A fitted model's guesses for real and hypothetical materials

- BaCo2S4 (space group P4/nbm): ML-r²SCAN+rVV10 zero point energy 40.6 meV/atom
- AlGaAsN (space group P21): ML-r2SCAN electron polaron binding 18 meV
- Cs2Te (space group P63/mmc): ML-r²SCAN+rVV10 formation energy with spin-orbit coupling -1.24 eV/atom
- CoVS4 (space group Pmn21): ML-r²SCAN+rVV10 spin polarisation at Fermi level 41 %
- CaBa2Ga3 (space group P4/mmm): ML-r2SCAN states at the Fermi level 0.571 per eV per atom
- Nd2Mg4In4Au7 (space group P42/mmc): ML-r2SCAN transverse sound speed 1.67 km/s
- SmMn6Sn6 (space group P6/mmm): ML-r2SCAN plasmonic quality −ε1/ε2 at 633 nm 0.14
- NdScSnSe4 (space group Imma): ML-r2SCAN isochoric specific heat at 298 K 0.273 J/(g K)
- Sr6VIn(BO3)6 (space group P-1): ML-r²SCAN+U elastic constant (C13) 63 GPa
- ZrTaPd6 (space group P63/mmc): ML-r2SCAN density 12.2 g/cm³
- Sc5Ir2Sn4 (space group Pbam): ML-r2SCAN permittivity at 633 nm (ε2) 20.5
- PdAg2Zn (space group Pmmn): ML-r2SCAN states at Fermi level 0.274 per eV per atom
- cubic gadolinium gallium garnet (110)/orthorhombic strontium pyroniobate (010) heterojunction: ML-r²SCAN+rVV10 with HSE06 band edges (remark: 4f levels left out) conduction offset (film less substrate) 1.63 eV
- Co16Al15B (space group P2/c): ML-r2SCAN largest spin moment within a sphere 0.82 μB
- Sc2Rh3Zn (space group R-3m): ML-r2SCAN resistivity times mean free path 12.3 ×10⁻¹⁶ Ω m²
- NbIrRu2 (space group P-62m): ML-r2SCAN size of the spin polarisation at Fermi level 3.5 %
- HfU2O8 (space group P213): ML-r2SCAN hole Frohlich coupling 4.7
- CrFeB8 (space group P21/c): ML-r2SCAN Poisson ratio 0.159
- Ra2TaMoO6 (space group Fm-3m): ML-r²SCAN+U transverse sound speed 3.23 km/s
- CuC2NH2Br (space group P-1): ML-r²SCAN+rVV10 vibrational free energy (200 K) 146.0 meV/atom
- KBaBiTeO6 (space group R3), at T = 300 K: ML-r2SCAN isochoric heat capacity 2.28 MJ/(m³ K)
- ordered Na1.5Li5.5Cu3Sn3Au7 (space group C2/m): ML-r2SCAN longitudinal sound speed 3.29 km/s
- YZr4In5 (space group P4/mmm): ML-r2SCAN mean sound speed 2.82 km/s
- C9H12ClN (space group P-1): ML-r²SCAN+rVV10 distance to the next valence band 0.015 eV